Learned estimates of DFT results for known or invented materials (not first-principles results)

crystal; space group; case; method; result
rhombohedral F6K2LiRh; R-3, #148; -; ML-DFT-r2SCAN; CBM effective mass 4.3 m₀
triclinic Mg5Mo4O24Re2; P-1, #2; -; ML-DFT-r2SCAN; ε_inf 2.89
Al; -; isolated Nb solute atom; ML-DFT-r2SCAN; solution energy referenced to the solute's elemental chemical potential -1.10 eV
FrY(SeO4)2; P-3; -; ML-DFT-HSE06; ε_inf 2.48